| Compound | Method | Remark | Ec − EF at the interface [eV] |
|---|---|---|---|
| CuAu(001)/KTaO3(100) | ML-r2SCAN+rVV10 with HSE06 band edges | this method failed a lab check | -0.1 |
| CuAl(001)/GaTe(20-1) | ML-r2SCAN+rVV10 with HSE06 band edges | this method failed a lab check | 0.7 |
| Fm-3m La(111) on R-3c LaAlO3(10-14) | ML-r2SCAN+rVV10 with HSE06 band edges | this method failed a lab check | 0.8 |
| Pt(111)/BaMg2Bi2(0001) | ML-r2SCAN+rVV10 with HSE06 band edges | this method failed a lab check | 0.4 |
| TaC(100)/Sr2In2O5(100) | ML-r2SCAN+rVV10 with HSE06 band edges | this method failed a lab check | 0.7 |
| ZrRh3(110)/MgGeP2(110) | ML-r2SCAN+rVV10 with HSE06 band edges | this method failed a lab check | 1.0 |
| HfSiS(001)/MgB7(011) | ML-r2SCAN+rVV10 with HSE06 band edges | this method failed a lab check | 1.1 |
| Cu3Sn(100)/InGaSb2(100) [zincblende (110)] | ML-r2SCAN+rVV10 with HSE06 band edges | this method failed a lab check | -0.1 |
| YGa2(10-11)/LiC(101) | ML-r2SCAN+rVV10 with HSE06 band edges | this method failed a lab check | 0.8 |
| Pt(111)/Ge2ON2(100) | ML-r2SCAN+rVV10 with HSE06 band edges | this method failed a lab check | 2.5 |
| Cr5B3(112)/AlGaN2(010) [wurtzite (10-10)] | ML-r2SCAN+rVV10 with HSE06 band edges | this method failed a lab check | 1.7 |
| HfTe3(001)/CdCN2(01-12), coincidence cell 2 | ML-r2SCAN+rVV10 with HSE06 band edges | this method failed a lab check | 3.2 |
| Pm-3m NdZn(111) on P-4m2 AlGaAs2(100) [zincblende (110)], fit 4 | ML-r2SCAN+rVV10 with HSE06 band edges | this method failed a lab check; 4f levels left out | 0.8 |
| TmAu(110)/La2SiO5(100) | ML-r2SCAN+rVV10 with HSE06 band edges | this method failed a lab check; 4f levels left out | 1.4 |
| P63/mmc Er(10-10) on P-3m1 La2O2S(0001) | ML-r2SCAN+rVV10 with HSE06 band edges | this method failed a lab check; 4f levels left out | 0.6 |
| Re(10-10)/Y2O3(110) | ML-r2SCAN+rVV10 with HSE06 band edges | this method failed a lab check | 1.7 |
| P63/mmc Os(0001) on Pnma SrV2O6(001) | ML-r2SCAN+rVV10 with HSE06 band edges | this method failed a lab check | 0.7 |
| Pm-3m LaPb3(100) on F-43m AlAs(110) | ML-r2SCAN+rVV10 with HSE06 band edges | this method failed a lab check | 0.9 |
| PdCoO2(01-12)/MgBr2(0001) | ML-r2SCAN+rVV10 with HSE06 band edges | this method failed a lab check | 2.2 |
| TiSb2(101)/CdP2(100) | ML-r2SCAN+rVV10 with HSE06 band edges | this method failed a lab check | 1.1 |
| P63/mmc Hf2S(0001) on F-43m BAs(110) | ML-r2SCAN+rVV10 with HSE06 band edges | this method failed a lab check | 1.2 |
| P63/mmc Pr(0001) on Fd-3m ZnGa2O4(100) | ML-r2SCAN+rVV10 with HSE06 band edges | this method failed a lab check; 4f levels left out | 0.2 |
| Co2FeAl(111)/SrSb2O6(11-20) | ML-r2SCAN+rVV10 with HSE06 band edges | this method failed a lab check | 0.8 |
| Re(10-10)/LiI(100) | ML-r2SCAN+rVV10 with HSE06 band edges | this method failed a lab check | 2.4 |
| NdZn(111)/B4C(010) | ML-r2SCAN+rVV10 with HSE06 band edges | this method failed a lab check; 4f levels left out | 2.2 |
| Fd-3m LaRu2(110) on P213 ZrOS(110) | ML-r2SCAN+rVV10 with HSE06 band edges | this method failed a lab check | 0.8 |
| TbZn(111)/rhombohedral GeTe(11-20) | ML-r2SCAN+rVV10 with HSE06 band edges | this method failed a lab check; 4f levels left out | 0.5 |
| Pd7Se4(100)/AlInN2(010) [wurtzite (10-10)] | ML-r2SCAN+rVV10 with HSE06 band edges | this method failed a lab check | 1.1 |
| Co2B(101)/BaAl2O4(0001) | ML-r2SCAN+rVV10 with HSE06 band edges | this method failed a lab check | 2.0 |
| Ta2AlC(0001)/tetragonal ZrO2(101) | ML-r2SCAN+rVV10 with HSE06 band edges | this method failed a lab check | 1.2 |
| LaZn5(11-21)/Sb2Se3(101), coincidence cell 2 | ML-r2SCAN+rVV10 with HSE06 band edges | this method failed a lab check | 0.3 |
| hexagonal C(0001)/AlN(11-20) | ML-r2SCAN+rVV10 with HSE06 band edges | this method failed a lab check | 3.5 |